Estimated by a model fitted to DFT

At the ML-predicted HSE06 level, F in place of one O atom next to S substituting for O in cubic Sc2O3 (space group Ia-3) (remark: shallow levels aren't counted) shows a +5/+3 level, VBM-referenced of 1.06 eV.

At the ML-estimated HSE06 level, interstitial Cu next to interstitial H in baddeleyite-type HfO2 shows a binding energy for Cu_i(+1) + H_i(-1) → Cu_i–H_i(0) of 0.84 eV.

According to ML-predicted HSE06, Al(i) with charge 0 in C (space group Fd-3m) (diamond-cubic) has a migration barrier of 1.42 eV.

According to ML-predicted HSE06, the 0 state of interstitial Pd in La2O3 (hexagonal) has a kinetic barrier to long-range diffusion of 0.69 eV.